Estimated by a model fitted to DFT

* hexagonal La2O3 (P-3m1), F substituting for O paired with the Sr_La substitutional defect at nearest-neighbour distance: ML-predicted HSE06 binding energy for all-neutral constituents 4.8 eV